crystal & space group & method & result \\
\hline
B4In3LaO12 & I-4 & ML-r2SCAN+U and HSE06 & maximum thickness-mode electromechanical coupling coefficient k_t² 2.4 % \\
AlNa3O8P2 & C2/m & ML-DFT-HSE06 & R (below Eg) 0.050 \\
Cs5LiAs2 & P63/mmc & ML-r2SCAN + SOC & valence-band spin-splitting coefficient α 0.000 eV Å \\
IrRh8V3 & C2/m & ML-r2SCAN+rVV10 & binding energy per atom relative to free atoms (SOC included) 5.8 eV atom⁻¹ \\
monoclinic HfS3 (001)/orthorhombic SrCaSn (100) & - & ML-r2SCAN+rVV10 & shortest interatomic distance across the interface 2.8 Å \\
AuPdRu2Ti2 & I4mm & ML-DFT-r2SCAN & Young's modulus E 210 GPa \\
La4O12Ti3 & R32 & ML-DFT-r2SCAN & cohesive energy of the solid 7.0 eV atom⁻¹ \\
La2Rh3V & Pmm2 & ML-DFT-r2SCAN & optical absorption per unit volume of a small spherical particle in water between 400 and 700 nm 11 μm²/μm³ \\